Surrogate-model predictions

ErGaSb$_{2}$ (P4/mmm, No. 123)
functional: ML-DFT-HSE06
remark: 4f levels left out
predicted bandgap: 0.0 eV

BaLaGaTeO$_{6}$ (R3, No. 146)
functional: ML-DFT-HSE06
predicted bandgap: 3.0 eV

ordered Cs$_{0.6}$Rb$_{0.4}$Ag$_{3}$Te$_{2}$ (P4/m, No. 83)
functional: ML-DFT-HSE06
predicted bandgap: 0.8 eV

RbVF6 (R-3)
functional: ML-DFT-HSE06
predicted bandgap: 5.1 eV

SrHf$_{2}$O$_{6}$ (P$\bar{3}$1m, No. 162)
functional: ML-DFT-HSE06
predicted bandgap: 4.5 eV

K2B2Se7 (C2/c)
functional: ML-HSEsol
predicted bandgap: 2.6 eV

Nb$_{3}$Sb$_{6}$TeO$_{24}$ (R3, No. 146)
functional: ML-DFT-HSE06
predicted bandgap: 0.3 eV

AlZnF$_{4}$ (I4$_{1}$md, No. 109)
functional: ML-DFT-HSE06
predicted bandgap: 3.5 eV

Na$_{2}$MnAs$_{2}$ (Ibam, No. 72)
functional: ML-HSE06 with spin-orbit coupling
predicted bandgap: 0.0 eV

Ni$_{3}$Mn$_{2}$Nb(VO$_{4}$)$_{6}$ (P1, No. 1)
functional: ML-DFT-HSE06
predicted bandgap: 1.9 eV

SrAl$_{2}$Se$_{4}$ (Cccm, No. 66)
functional: ML-HSE06 with spin-orbit coupling
predicted bandgap: 3.9 eV

Zn9Ge12O15(CN2)6N8 (P1)
functional: ML-PBE0
predicted bandgap: 4.6 eV

CaMg$_{2}$MoN$_{4}$ (Pmn2$_{1}$, No. 31)
functional: ML-DFT-HSE06
predicted bandgap: 4.0 eV

SrLaAgTe2Se (C2)
functional: ML-DFT-HSE06
predicted bandgap: 1.7 eV

Al$_{3}$Sn(CoO$_{3}$)$_{4}$ (R32, No. 155)
functional: ML-DFT-HSE06
predicted bandgap: 3.0 eV

Rb$_{2}$Zn$_{3}$S$_{4}$ (Ibam, No. 72)
functional: ML-DFT-HSE06
predicted bandgap: 3.9 eV

Rb2CePuSe4 (P2/m)
functional: ML-DFT-HSE06
predicted bandgap: 2.2 eV

KOsOBr$_{4}$ (Pmm2, No. 25)
functional: ML-DFT-HSE06
predicted bandgap: 0.9 eV

ZrCuNiTe2PtO12 (Cm)
functional: ML-DFT-HSE06
predicted bandgap: 2.6 eV

KGaZrO$_{4}$ (P$\bar{4}$2$_{1}$m, No. 113)
functional: ML-DFT-HSE06
predicted bandgap: 5.0 eV

LaO(PO$_{3}$) (P$\bar{4}$2$_{1}$m, No. 113)
functional: ML-DFT-HSE06
predicted bandgap: 6.9 eV

Fr$_{2}$Ba$_{9}$Zn$_{4}$O$_{14}$ (C2/m, No. 12)
functional: ML-GW (G₀W₀@r2SCAN)
predicted bandgap: 4.0 eV

ordered Ba$_{0.5}$Ca$_{0.5}$FeO$_{4}$ (R$\bar{3}$, No. 148)
functional: ML-DFT-HSE06
predicted bandgap: 3.4 eV

Zn$_{7}$In$_{3}$GaAs$_{3}$Se$_{8}$ (Imm2, No. 44)
functional: ML-DFT-HSE06
predicted bandgap: 0.0 eV